Surrogate-model predictions

Formula	Symmetry	System	Method	Remark	+6/+5 level relative to the VBM [eV]
monoclinic HfO2	P21/c	nearest-neighbor pair of an extra, interstitial cobalt atom and a Si_O substitution	estimated HSE06	shallow levels aren't counted	1.84